{"formula": "amorphous SiO₂/HfO₂ stack with an oxide layer whose cations are 50% barium and 50% molybdenum", "xc": "ML-r2SCAN", "remark": "a learned potential made the glass; this method failed a lab check; the HfO2 is largely crystalline", "threshold voltage shift [V]": -0.851}
{"formula": "Ga₂₆InP₂₇", "sg": "F-43m, #216", "xc": "ML-B3LYP", "formation energy [eV per atom]": -0.54}
{"formula": "TlGa31O48", "sg": "P1", "xc": "ML-PBEsol", "predicted VBM–CBM gap [eV]": 1.86}
{"formula": "Mg₂ZrGa", "sg": "P4/mmm, #123", "xc": "ML-r2SCAN", "formation energy [eV per atom]": -0.27}
{"formula": "PrZrBa6", "sg": "P4/mmm", "xc": "ML-r2SCAN", "electrical resistivity at 300 K [μΩ·cm]": 107}
{"formula": "amorphous Al10As90", "xc": "ML-r²SCAN+rVV10", "remark": "a learned potential made the glass", "ΔE_f [eV per atom]": -0.08}
{"formula": "Nb₃V₃Mo₂W", "sg": "Imma, #74", "xc": "ML-r2SCAN", "predicted VBM–CBM gap [eV]": 0.00}
{"formula": "RbNdS₂(10-11) [R-3m] with an YNiSb(110) [F-43m] overlayer", "xc": "ML-r²SCAN+rVV10", "remark": "this method failed a lab check", "ideal work of separation (W_sep) [J/m2]": 0.85}
{"formula": "DyHf₃Sc₆NO₁₉", "sg": "P2, #3", "case": "(110) face", "xc": "ML-r2SCAN", "remark": "4f levels left out", "ionization potential [eV]": 6.52}
{"formula": "amorphous Si58Lu42 oxide", "xc": "ML-r²SCAN+rVV10", "remark": "a learned potential made the glass", "ΔE_f [eV per atom]": -3.28}
{"formula": "Ag4TiS4", "sg": "P1", "xc": "ML-r²SCAN+rVV10", "remark": "without LO-TO splitting", "highest phonon wavenumber at q = 0 (without LO–TO splitting) [cm⁻¹]": 422}
{"formula": "AgPtReO₆", "sg": "P-31c, #163", "xc": "ML-r²SCAN+rVV10", "G [GPa]": 26.2}
{"formula": "BaAl₄", "sg": "Cm, #8", "case": "Al–Ba antisite pair, charge: 0", "xc": "ML-r2SCAN", "swap energy ΔE_swap for two nearby atoms [eV]": 3.08}
{"formula": "Ba3Cu2O5", "sg": "P2221", "case": "Cu vacancy", "xc": "ML-r²SCAN with HSE06 band edges", "remark": "further charges may be stable", "donor level (0/1+) above E_v [eV]": 0.58}
{"formula": "Sr₆CdSn₃N₂", "sg": "Cmmm, #65", "xc": "ML-r2SCAN", "G [GPa]": 30.1}
{"formula": "gallium monophosphide", "sg": "P6₃mc, #186", "case": "Sn_Ga center", "xc": "ML-HSE06", "remark": "further charges may be stable", "acceptor level (1−/0) above E_v [eV]": 2.07}
{"formula": "SrUHfS₆", "sg": "P-1, #2", "xc": "ML-r2SCAN", "electronic dielectric permittivity ε_el (r2SCAN meta-GGA)": 6.52}
{"formula": "Pm-3m Cu3Au(111) on I-4 BPO4(100)", "xc": "ML-r²SCAN+rVV10 with HSE06 band edges", "remark": "this method failed a lab check", "n-type Schottky barrier height [eV]": 2.33}
{"formula": "Fd-3m Ge(110) on Pnna SnWO4(110)", "xc": "ML-r²SCAN+rVV10", "remark": "this method failed a lab check", "ideal work of separation (W_sep) [J/m2]": 0.78}
{"formula": "ReO3 on diamond(110)", "xc": "ML-r²SCAN with HSE06 band edges", "remark": "this method failed a lab check", "n-type Schottky barrier height [eV]": 3.63}
{"formula": "Ba₃Cd₃Sb₂O₁₀", "sg": "P4₂nm, #102", "xc": "ML-r2SCAN", "G [GPa]": 48.9}
{"formula": "junction between PbZrO₃ and Ba₀.₅Sr₀.₅Zr₀.₇₅Sn₀.₂₅O₃ grown on LaAl₀.₇₅Y₀.₂₅O₃(001)", "xc": "an ML model of a dielectric-dependent hybrid with spin–orbit coupling", "remark": "this method failed a lab check", "ΔE_c (second layer relative to the first layer) [eV]": 1.42}
{"formula": "CaHfO3/SrZr0.5Hf0.5O3 on Ca0.5Pb0.5SnO3(001)", "xc": "an ML model of a dielectric-dependent hybrid with spin–orbit coupling", "remark": "this method failed a lab check", "ΔE_c (second layer relative to the first layer) [eV]": -0.61}
{"formula": "junction between In₀.₁₂₅Al₀.₈₇₅As₀.₈₁₂₅Sb₀.₁₈₇₅ and MgSe grown on Zn₀.₆₂₅Cd₀.₃₇₅Se(001)", "xc": "ML-HSE06 with spin–orbit coupling", "remark": "this method failed a lab check", "ΔE_v (first layer relative to the second layer) [eV]": 1.83}